Rough figures, taken from calculations and perturbed at random.

Q: What is the approximate HSE06 metastable double donor level (2+/+) below Ec for a substitutional Y impurity at the La site next to a native O interstitial (Y_La–O_i) in hexagonal La2O3? A: 3.45 eV.
Going by approximate HSE06, the metastable acceptor level (0/−) below Ec for Zr on Ga's site next to interstitial O in beta-Ga2O3 (C2/m) should be about 1.86 eV.
In approximate HSE06, the metastable transition level (4−/5−) below Ec associated with the Hf vacancy next to the O vacancy (V_Hf–V_O) in polar orthorhombic HfO2 (Pca21) (remark: v_Hf–v_O(-4) may not be converged) is 0.68 eV.
Going by approximate HSE06, the metastable donor level (+/0) below Ec for the O vacancy next to the O vacancy (V_O–V_O) in α-quartz GeO2 (P3121) should be about 3.73 eV.
When a substitutional As impurity at the Ge site (As_Ge) in rutile GeO2 (P42/mnm) is treated with approximate HSE06, the metastable acceptor level (0/−) below Ec is 0.53 eV.
Turning to a substitutional Si impurity at the B site next to interstitial H (Si_B–H_i) in hexagonal BN, the approximate HSE06 metastable donor level (+/0) below Ec amounts to 5.4 eV.
Entry for Sn on Si's site in β-Si3N4 (P63/m): approximate HSE06 metastable acceptor level (0/−) below Ec = about 0.70 eV.
